crystal  space group  functional  universal anisotropy index A^U
Fe6TeBa4  Pm-3  ML-r2SCAN  0.274